Properties predicted by machine learning

| Formula | Symmetry | System | Theory | Result |
|---|---|---|---|---|
| molybdenum containing dissolved titanium at 600 kelvin | - | - | ML-DFT (r2SCAN) | intergranular segregation free energy -0.10 eV |
| Ag3Al | Imm2 | (010) surface | ML-DFT (r2SCAN) | specific surface energy 1.01 J m-2 |